Surrogate-model predictions for known or invented materials:

| Compound | Symmetry | Method | Remark | Result |
|---|---|---|---|---|
| Nb2TcRu | Fm-3m | ML-DFT-r2SCAN | - | shear modulus 96 GPa |
| PrSmSiGeO₇ | I-4, No. 82 | ML-DFT-r2SCAN | - | electron effective mass 0.56 electron masses |
| melt-quenched amorphous (Nb₂O₅)₀.₇₉(Bi₂O₃)₀.₂₁ | - | ML-r2SCAN+rVV10 | a learned potential made the glass | Young's modulus 63 GPa |
| amorphous Ga0.9Zn0.1O1.45 on GaN | - | ML-r2SCAN with hybrid band edges | a learned potential made the glass; this method failed a lab check | electron barrier 0.30 eV |